Estimates, from a fitted model

ML-estimated C_11 [GPa]
NbGa0.25Si0.75V: 330
Fe0.64Ni0.36: 147
HoCo2AsP2: 270
GdO6 (space group Pm-3m, no. 221): 64
Al0.8Co6.32W0.528Cr0.352: 267
Bi2Sn2O7: 270
Ru0.95Fe0.05: 523